Surrogate-model predictions for real and hypothetical materials

HgMg3Te4 (space group P-43m), Y on Hg's site, in the growth that favours it most
functional: ML-r2SCAN+rVV10 with HSE06 band edges
remark: further charges may be stable
midgap formation energy: 1.14 eV

rhombohedral lanthanum aluminum oxide (space group R-3c), europium at the oxygen position, under the most favorable growth conditions for the defect
functional: ML-r2SCAN with HSE06 band edges
remark: further charges may be stable
midgap formation energy: 4.54 eV

AgIn5S8 (space group F-43m), Mn on In's site, in the growth that favours it most
functional: ML-r2SCAN with HSE06 band edges
remark: further charges may be stable
midgap formation energy: 0.07 eV

tetragonal ordered CuGa0.5In0.5Se2 (space group I-42m), magnesium at the copper position, under the most favorable growth conditions for the defect
functional: ML-r2SCAN with HSE06 band edges
remark: further charges may be stable
midgap formation energy: 0.17 eV

tetragonal thorium(IV) sulfide (space group P4/nmm), sulfur vacancy, under the most favorable growth conditions for the defect
functional: ML-r2SCAN+rVV10 with HSE06 band edges
remark: further charges may be stable
midgap formation energy: -1.18 eV

monoclinic Li3Y2TiS6 (space group C2/m), titanium vacancy, under the most favorable growth conditions for the defect
functional: ML-r2SCAN+rVV10 with HSE06 band edges
remark: further charges may be stable
midgap formation energy: 1.16 eV

Ca2OSe (space group I-42d), F on O's site, in the growth that favours it most
functional: ML-r2SCAN with HSE06 band edges
remark: further charges may be stable
midgap formation energy: -0.77 eV

tetragonal SrHgZn2S4 (space group I-42m), copper interstitial, under the most favorable growth conditions for the defect
functional: ML-r2SCAN with HSE06 band edges
remark: further charges may be stable
midgap formation energy: 0.67 eV